Crystal	Functional	Remark	Gate electrode EWF [eV]
W3Si on an a-HfO2 substrate	ML-r2SCAN	a learned potential made the glass; this method failed a lab check	3.96
crystalline Mo3NbN4 on amorphous Al2O3	ML-r2SCAN	a learned potential made the glass; this method failed a lab check	3.59